Properties predicted by machine learning

| crystal | symmetry | method | SOC-corrected cohesive energy [eV per atom] |
|---|---|---|---|
| rhombohedral K₂Na₂HgP₂ | No. 166 | ML-r2SCAN+rVV10 | 2.19 |
| tetragonal Co₄BiSbPd₁₅ | No. 123 | ML-r2SCAN | 4.14 |
| Ca2Ir3Ge5 | Ibam | ML-r2SCAN | 4.88 |
| Ti3AgC | Cmme | ML-r2SCAN | 5.37 |
| tetragonal TlTe₄ | No. 124 | ML-r2SCAN+rVV10 | 2.23 |
| cubic La₁₂Cu₆In | No. 204 | ML-r2SCAN | 3.94 |
| Y2PtSn | Amm2 | ML-r2SCAN | 5.16 |
| monoclinic C₃H₅N₅ | No. 14 | ML-r2SCAN+rVV10 | 4.52 |
| tetragonal Ga₃Cu₆Ni₄Pd₃ | No. 111 | ML-r2SCAN | 4.13 |
| Ni5Pt2In2 | P-1 | ML-r2SCAN | 4.32 |
| monoclinic BaAuO₃ | No. 11 | ML-r2SCAN+rVV10 | 4.33 |
| tetragonal Pd₄SeS₃ | No. 115 | ML-r2SCAN | 3.84 |
| orthorhombic Cd₄Ga₄As₃PS₄ | No. 29 | ML-r2SCAN | 3.05 |
| monoclinic GdFe₂BiO₆ | No. 8 | ML-r2SCAN | 5.24 |
| orthorhombic Bi₂FeTaO₇ | No. 74 | ML-r2SCAN | 5.09 |
| MgNbPd4Au2 | Pmmm | ML-r2SCAN | 4.40 |
| tetragonal La₁₀SiGeTe₄ | No. 99 | ML-r2SCAN+rVV10 | 4.89 |
| monoclinic Zr₄NiSi₄ | No. 12 | ML-r2SCAN | 6.01 |
| orthorhombic Ba₅Cu₁₀Cd₂ | No. 64 | ML-r2SCAN | 3.04 |
| orthorhombic Ba₃Ga₂Ge₂ | No. 71 | ML-r2SCAN | 3.43 |
| orthorhombic RhScPt₄ | No. 70 | ML-r2SCAN | 5.65 |
| W4CoSi2 | Imm2 | ML-r2SCAN | 6.45 |
| tetragonal CuMo₃Pd₂Pt₁₅ | No. 139 | ML-r2SCAN | 5.30 |
| Ta5CrMg4 | P4/mmm | ML-r2SCAN | 4.58 |